Estimates for ideal, clean interfaces

Calculations on P-62m TaN(11-20) on P6/mmm TiB2(10-11) with surrogate r²SCAN+rVV10 yield a separation work of 2.73 J/m².
Calculations on ZrRh3(100) on a CaZrO3(010) substrate with surrogate r²SCAN+rVV10 (remark: this method failed a lab check: work of separation) yield a separation work of 2.54 J/m².
With surrogate r²SCAN+rVV10, we obtain for FeNi3(111) on an AlSb(111)B substrate (remark: this method failed a lab check: work of separation) a separation work of 2.56 J/m².
Calculations on AuSn(10-11) on a TaAs(001) substrate with surrogate r²SCAN+rVV10 yield a separation work of 2.94 J/m².
Calculations on CoGa(110) on an YbHg(110) substrate with surrogate r²SCAN+rVV10 yield a separation work of 2.53 J/m².
With surrogate r²SCAN+rVV10, we obtain for the interface between Ce(111) and corundum-structured Ga2O3(0001) (remark: this method failed a lab check: a work of adhesion's change between two substrates) an ideal work of separation (W_sep) of 2.48 J/m².
Calculations on Fm-3m ScB12(111) on F-43m InSb(111)A with surrogate r²SCAN+rVV10 (remark: this method failed a lab check: work of separation) yield a separation work of 1.79 J/m².
With surrogate r²SCAN+rVV10, we obtain for Y2O3(110) on a Bi4Si3O12(110) substrate a separation work of 1.54 J/m².
Calculations on β-W(110) on an Ir3Si(001) substrate with surrogate r²SCAN+rVV10 yield a separation work of 6.02 J/m².
Calculations on P6/mmm BaAg5(10-10) on I4/mmm Ba3In2O6(001) with surrogate r²SCAN+rVV10 (remark: this method failed a lab check: work of separation) yield a separation work of 0.86 J/m².
With surrogate r²SCAN+rVV10, we obtain for Cmce KO(010) on Fm-3m GeTe(100) a separation work of 0.37 J/m².
With surrogate r²SCAN+rVV10, we obtain for Pm-3m TbZn(110) on R-3m KErS2(10-14) (remark: this method failed a lab check: work of separation) a separation work of 1.27 J/m².
With surrogate r²SCAN+rVV10, we obtain for Ge2As2Te5(0001) on a HfSe2(0001) substrate a separation work of 0.24 J/m².
Calculations on ScAl3(100) on a PdCoO2(01-15) substrate with surrogate r²SCAN+rVV10 yield a separation work of 3.86 J/m².
Calculations on Mo3B2(100) on a Ni3P(110) substrate with surrogate r²SCAN+rVV10 yield a separation work of 4.25 J/m².
Calculations on Li(110) on KBr(110) (rock salt structure) with surrogate r²SCAN+rVV10 (remark: this method failed a lab check: a work of adhesion's change between two substrates) yield an ideal work of separation (W_sep) of 0.36 J/m².
Calculations on I4/mcm Ni2B(110) on F-43m InP(111)A with surrogate r²SCAN+rVV10 (remark: this method failed a lab check: work of separation) yield a separation work of 2.86 J/m².
With surrogate r²SCAN+rVV10, we obtain for Nb2B3(010) on a Cr3Si(100) substrate a separation work of 5.45 J/m².
With surrogate r²SCAN+rVV10, we obtain for Ta(110) on a LaCuO3(01-12) substrate a separation work of 7.68 J/m².
Calculations on Gd2Ti2O7(100) on a MgTe2(100) substrate with surrogate r²SCAN+rVV10 yield a separation work of 0.86 J/m².
Calculations on the interface between CuAu(101) and W2C(111) with surrogate r²SCAN+rVV10 (remark: this method has passed no lab check, and failed one on pairs that react) yield an ideal work of separation (W_sep) of 2.97 J/m².
With surrogate r²SCAN+rVV10, we obtain for Cu(111) on a NdPt2(111) substrate a separation work of 2.91 J/m².
Calculations on AgLaOS(001) on a BaCu2O2(001) substrate with surrogate r²SCAN+rVV10 yield a separation work of 1.84 J/m².
With surrogate r²SCAN+rVV10, we obtain for Fm-3m Al(110) on P4/nmm CaHCl(001) (remark: this method failed a lab check: work of separation) a separation work of 0.23 J/m².